| crystal | space group | functional | remark | relative change in magnetic moment per unit volumetric strain, (dM/M)/(dV/V) |
|---|---|---|---|---|
| Sc₄NiRu | P4/mmm, tetragonal | ML-r2SCAN | - | 0.26 |
| (BrH4)2V3O8 | Cc | ML-r²SCAN+U+rVV10 | - | 0.05 |
| Pt₂NiAl | P4/mmm, tetragonal | ML-r2SCAN | - | 1.03 |
| Sc2RuAl4Ge2 | I4/mmm | ML-r2SCAN | - | 1.21 |
| CrCuRh₈ | Pc, monoclinic | ML-r2SCAN | - | 2.22 |
| Ti₃VIn₂(PO₄)₆ | R3, rhombohedral | ML-r²SCAN+U | - | 0.06 |
| Hg3CoF7 | R3m | ML-r2SCAN | - | 0.04 |
| MoMn₄Mg | F4̄3m, cubic | ML-r2SCAN | - | 2.21 |
| ZnFe₂In | Pmma, orthorhombic | ML-r2SCAN | - | 0.61 |
| Dy₃BeCrS₇ | P6₃, hexagonal | ML-r2SCAN | 4f moments left out | 0.25 |
| Zr₁₀CoAs₅ | P6₃/mmc, hexagonal | ML-r2SCAN | - | 4.46 |
| SrCo₅ | Imma, orthorhombic | ML-r2SCAN | - | 0.39 |
| Ba₃Cr(BO₃)₃ | R3̄, rhombohedral | ML-r²SCAN+U | - | 0.10 |
| Ba₆Mg₆Al₆Ga₃Ir | P4̄m2, tetragonal | ML-r2SCAN | - | 1.20 |
| Ti₂Cr₃Si | C2/m, monoclinic | ML-r2SCAN | - | 8.14 |
| Cr₂SbTe₆ | C2/m, monoclinic | ML-r²SCAN+rVV10 | - | 0.43 |
| La₂₄MnAl₆Ga₂Pd | P1, triclinic | ML-r2SCAN | - | 0.98 |
| Ba₃Mn₂O₆ | I4/mmm, tetragonal | ML-r²SCAN+U | - | 0.24 |
| FeNi6Si | P4/mmm | ML-r2SCAN | - | 0.64 |
| VNiO3 | Imma | ML-r²SCAN+U | - | 0.26 |
| Y₅V₂Ir₇ | C2/c, monoclinic | ML-r2SCAN | - | 6.41 |
| CuZrO(MgO₃) | Pnma, orthorhombic | ML-r²SCAN+U | - | 0.10 |
| K₆CoS₄ | P6₃mc, hexagonal | ML-r²SCAN+rVV10 | - | 0.05 |
| CaNiCoO₄ | Imma, orthorhombic | ML-r²SCAN+U | - | 1.08 |
| YLu₄Co₃Ag₄ | R3̄m, rhombohedral | ML-r2SCAN | - | 1.34 |
| NiPaPO₆ | P3̄1c, trigonal | ML-r²SCAN+U | - | 0.04 |
| SbCoPdRh | Pmmm | ML-r2SCAN | - | 0.73 |
| MgVO(PO₄) | C2/c, monoclinic | ML-r²SCAN+U | - | 0.10 |
| Ba₃Sr₃Mg₂Cu₂Ni₂O₁₆ | Amm2, orthorhombic | ML-r²SCAN+U | - | 0.85 |
| EuAl₂Se₄ | Cccm, orthorhombic | ML-r²SCAN+rVV10 | - | 0.02 |
| TiCo₂P₂ | I4/mmm, tetragonal | ML-r2SCAN | - | 3.58 |